ML estimates for materials that may not exist (not simulated directly):

We ran ML-r2SCAN+rVV10 on Im-3m V (110) deposited on P6_3/mmc Re (10-10) (remark: this method failed a lab check) and found that its work per unit area to separate the interface into two free surfaces is 6.05 J/m^2.
We ran ML-r2SCAN, without spin-orbit coupling, over all directions on K2Ca3Be11As10 (space group C2, No. 5) and found that its m_e* is 0.56 m_e.
We ran an ML model of a learned potential on a-GeO1.29N0.48 and found that its mass density (ρ) is 3.72 g/cm3.
When Al and Hf on each other's sites in HfNb2AlCu8 (space group Cmcm) (charge: 0) is calculated with ML-r²SCAN, the E_f (close antisite pair) is 1.02 eV.
We ran ML-r²SCAN on Ba2Pd6InB (space group R-3m, No. 166) and found that its predicted band gap is 0.00 eV.
We ran ML-r²SCAN on Cs2Al2O(PO4)2 (space group P-1) and found that its B_0 is 30.2 GPa.
We ran ML-r²SCAN on an InBi/InP (110) Schottky contact and found that its areal energy density of the interface is 0.51 J/m^2.
We ran ML-r2SCAN+rVV10 on amorphous Nd57Hf30Zr13 oxynitride with 6% N (remark: a learned potential made the glass) and found that its ΔE_form is -3.58 eV per atom.
We ran ML-r²SCAN on CaY2Sn2 (space group P4/mbm, No. 127) and found that its plasma energy ħω_p is 2.11 eV.
When Ca3RhBi3 (space group Pnma) is calculated with ML-r²SCAN, the predicted band gap is 0.00 eV.
We ran ML-HSE on SrCuW2O8 (space group P-1, No. 2) and found that its electronic contribution to the dielectric constant is 3.89.
When the (100) surface of Co3Os (space group Pm-3n) is calculated with an ML model of the study of adsorption in HSE06+D4 (starting from r2SCAN's structures), the E_ads of CO (HSE06+D4) is -2.43 eV.
We ran ML-r2SCAN+rVV10 on the Os (0001)–rock salt-structured MgO (110) interface (remark: this method failed a lab check) and found that its reversible work per unit area to separate the interface into two free surfaces is 2.17 J/m^2.
We ran ML-HSE06 + SOC on the InAs/InAlAs (In content 50%) heterojunction, strained to In0.5625Al0.4375P (001) (remark: this method failed a lab check) and found that its ΔE_c (In0.5Al0.5As relative to InAs) is 0.74 eV.
When Ca2Ag2Pb (space group C2/c, No. 15) is calculated with ML-r²SCAN, the ΔE_f is -0.41 eV per atom.
We ran ML-r2SCAN+rVV10 on the Pt (100)–1L MoTe2 interface and found that its ideal work of separation (unrelaxed) is 1.73 J/m^2.
When a-Ta0.66P0.34O1.91N0.39 is calculated with ML-r²SCAN (remark: a learned potential made the glass), the ε_s is 13.9.
When the InAlAs (In content 56.25%)/In0.3125Al0.25Ga0.4375As0.125Sb0.875 heterojunction, strained to InP (001) is calculated with ML-HSE06 + SOC (remark: this method failed a lab check), the ΔE_c (In0.3125Al0.25Ga0.4375As0.125Sb0.875 relative to In0.5625Al0.4375As) is 0.38 eV.
We ran ML-r²SCAN on ScZr2Co3 (space group P4/mmm, No. 123) and found that its predicted band gap is 0.00 eV.
We ran ML-r²SCAN on V7Co2Mo2 (space group C2/m, No. 12) and found that its plasma energy ħω_p is 3.10 eV.
When Ca2MoO5 (space group Pnma, No. 62) is calculated with ML-r2SCAN+U and HSE06, the static relative permittivity is 21.9.
When a-B47C33H10N10 (density 2.468 g/cm³) is calculated with ML-r²SCAN (remark: a learned potential made the glass), the ε_s is 11.6.
We ran ML-r2SCAN+rVV10 on the In (101)–orthorhombic perovskite-structured YAlO3 (010) interface (remark: this method failed a lab check) and found that its reversible work per unit area to separate the interface into two free surfaces is 1.44 J/m^2.
We ran ML-r²SCAN on CuMnP2S6 (space group C2, No. 5) and found that its ΔE_f is -0.44 eV per atom.